Surrogate-model predictions

cubic CoSi2(110) on rhombohedral NiBr2(0001) was studied in ML-estimated r2SCAN+rVV10 (remark: this method failed a lab check: work of separation), where its ideal work of separation (W_sep) equals 0.37 J/m².